CuInO2 (R-3m), magnesium atom occupying a copper lattice site; ML-DFT-HSE06 (remark: further charges may be stable); transition level ε(+/0) measured from the VBM 1.6 eV
Ti5VAu2 (P-4m2); ML-DFT-r2SCAN; predicted energy band gap 0.0 eV
a-Al0.53B0.33Si0.07Ca0.07Ox; ML-DFT-r2SCAN (remark: a learned potential made the glass); static dielectric constant 6.6
SmAsO4 (P21/c); ML-DFT-r2SCAN; mh* 5 m0
a-BCH (atomic ratio B:C:H = 69:28:3, 2.531 g/cm3); ML-r2SCAN+rVV10 (remark: a learned potential made the glass); formation energy 0.3 eV per atom
Cu (Fm-3m), isolated In impurity; ML-DFT-r2SCAN; solution enthalpy referenced to the pure solute element 0.4 eV
amorphous silicon strontium oxynitride (Si0.94Sr0.06O0.91N0.687); ML-r2SCAN with HSE06's shift (remark: a learned potential made the glass; this method failed a lab check); predicted Tauc gap 5.2 eV
Ti2ON2 (P1), vanadium atom occupying a titanium lattice site; an ML model of the study of a defect (r2SCAN, against HSE06's band edges) (remark: further charges may be stable); mid-gap defect formation energy in the most favourable chemical-potential limit 0.3 eV
Sc2SiTe2S3 (01-18) (R-3m); ML-r2SCAN+rVV10; surface energy 0.4 J/m2
monolayer phosphorene on Os(0001); ML-r2SCAN+rVV10; unrelaxed work of separation W_sep 3.7 J/m2
In8GaSn5 (I-4), (100) surface; ML-DFT-r2SCAN; work function 4.1 eV
HfAl5Zn8Ge10 (P4/m), Al–Ge antisite pair, charge: 0; ML-DFT-r2SCAN; ΔE for site exchange of a nearby atom pair 0.2 eV
ScOsIrCdSb2 (R3m); ML-DFT-HSE06; predicted energy band gap 0.0 eV
AgAu2S3 (P-3m1); ML-DFT-HSE06; predicted energy band gap 0.0 eV
GaAs1−xSbx (x = 0.125)/cadmium sulfide heterojunction (substrate: InP(001)); ML-HSE06 + spin-orbit coupling (remark: this method failed a lab check); CBO (second layer relative to the first layer) -0.2 eV
V-terminated trivanadium silicide (111) (A15 type)/strontium(111) interface; ML-r2SCAN+rVV10 (remark: this method failed a lab check); ideal work of separation (W_sep) 1.9 J/m2
SrTixGe1−xO3 (x = 0.25)/LaAlxSc1−xO3 (x = 0.25) heterojunction (substrate: PrScO3(001)); an ML model of a dielectric-dependent hybrid + spin-orbit coupling (remark: this method failed a lab check); CBO (second layer relative to the first layer) 2.4 eV
Hf6TiZn15Ru2 (P4/mmm), (100) surface; ML-DFT-r2SCAN; work function 4.1 eV
Nb4KrF22 (P1), temperature: 300 K; ML-DFT-r2SCAN; isotope-pure lattice thermal conductivity (LTC) 0.5 W m⁻¹ K⁻¹
Ag2GeS2O (Cmc21); ML-r2SCAN+rVV10 (remark: without LO-TO splitting); highest phonon wavenumber at q = 0 (without LO–TO splitting) 686 cm⁻¹
Ba2SrTe3 (105) (Immm); ML-r2SCAN+rVV10; ionization potential 4.5 eV
CsLaSn4S10 (P-1); ML-DFT-r2SCAN; electron band mass 0.6 m0
Y5Bi3 (Pnma), Bi–Y antisite pair, charge: 0; ML-DFT-r2SCAN; ΔE for site exchange of a nearby atom pair 3.5 eV
GaAs1−xPx (x = 0.6875)/Al0.125Ga0.875As0.5625P0.4375 heterojunction (substrate: GaP(001)); ML-HSE06 + spin-orbit coupling (remark: this method failed a lab check); VBO (first layer relative to the second layer) -0.1 eV